Machine-learning estimates, not calculations

Compound & Symmetry & Case & Theory & Remark & Result \\
\hline
InP & F-43m & Mo on interstitial sites, q = 0, zinc-blende & surrogate HSE06 & - & migration enthalpy 1.16 eV \\
Al2O3 & R-3c & interstitial Bi atom [+1], corundum & ML-estimated HSE06 & - & migration barrier 1.78 eV \\
monoclinic HfO2 & - & Fe_Hf-La_Hf complex & ML-HSE06 & shallow levels aren't counted & ε(+1/0) referenced to the valence band edge 0.61 eV \\
m-ZrO2 & - & nearest-neighbor pair of a nitrogen interstitial and indium on the zirconium site & ML-HSE06 & shallow levels aren't counted & transition level above valence band (0/-2) 2.84 eV \\